Estimates for ideal, clean interfaces

compound & method & remark & ideal work of separation [J/m2] \\
\hline
body-centered tetragonal In(101)/hexagonal NbN(10-11) interface & estimated r2SCAN+rVV10 & - & 2.6 \\
interface between TiAl(101) and Mo2N(100) (anti-anatase type) & estimated r2SCAN+rVV10 & this method has passed no lab check, and failed one on pairs that react & 3.7 \\
2H-AgAlO2(10-10)/orthorhombic SrBi2Ta2O9(110) interface & estimated r2SCAN+rVV10 & - & 0.9 \\
P6/mmm YSi2(10-10) on Fd-3m LaPt2(111) & estimated r2SCAN+rVV10 & - & 3 \\
tetragonal SnF4(001)/tetragonal AlInAs2(100) [zincblende (110)] interface & estimated r2SCAN+rVV10 & - & 0.9 \\
Pnma Ca2GeO4(100) on P21/c HfO2(10-1) & estimated r2SCAN+rVV10 & - & 2.1 \\
orthorhombic LaRh(111)/SnSe(100) (Pnma) interface & estimated r2SCAN+rVV10 & this method failed a lab check: work of separation & 1.4 \\
interface between W(110) and N-terminated Ta2N(−12−11) (ε-Fe2N type) & estimated r2SCAN+rVV10 & this method has passed no lab check, and failed one on pairs that react & 4.6 \\
P4/mbm Hf3Si2(100) on Pbca ZnAs(001) & estimated r2SCAN+rVV10 & this method failed a lab check: work of separation & 2.5 \\
hexagonal Ru7B3(0001)/cubic Nb3Sn(111) interface & estimated r2SCAN+rVV10 & - & 5.7 \\
bcc Mo(100)/cubic BaF2(110) interface & estimated r2SCAN+rVV10 & this method failed a lab check: work of separation & 0.9 \\
P63/mmc Zn(10-10) on C2/m MgV2O6(10-1) & estimated r2SCAN+rVV10 & this method failed a lab check: work of separation & 0.6 \\
P-6m2 WN(0001) on I-4 Ni3P(101) & estimated r2SCAN+rVV10 & - & 5 \\
P4/mmm MnPt(001) on P63/mmc Mg(10-10) & estimated r2SCAN+rVV10 & - & 2.8 \\
tetragonal FePd(101)/tetragonal Cu2S(102) interface & estimated r2SCAN+rVV10 & this method failed a lab check: work of separation & 1.6 \\
cubic C(110)/rhombohedral RbNdSe2(10-14) interface & estimated r2SCAN+rVV10 & - & 0.8 \\
AlB2-type ThNi2(10-11)/cubic Nb3Pt(100) interface & estimated r2SCAN+rVV10 & - & 3.9 \\
hexagonal Mg(10-10)/C49 ZrSi2(001) interface & estimated r2SCAN+rVV10 & - & 1.7 \\
monoclinic MoO2(100)/L12 ThRh3(111) interface & estimated r2SCAN+rVV10 & - & 2.2 \\
orthorhombic PtGe2(110)/rock-salt MgO(100) interface & estimated r2SCAN+rVV10 & this method failed a lab check: work of separation & 0.5 \\
I4/mmm SrGa4(112) on Im-3m V(110) & estimated r2SCAN+rVV10 & - & 2.9 \\
cubic Fe(110)/cubic Sr3SnO(110) interface & estimated r2SCAN+rVV10 & - & 1.4 \\
cubic SrHg(110)/fluorite CaF2(110) interface & estimated r2SCAN+rVV10 & this method failed a lab check: work of separation & 1.1 \\
tetragonal MnO2(101)/tetragonal CuGaSe2(101) interface & estimated r2SCAN+rVV10 & - & 0.8 \\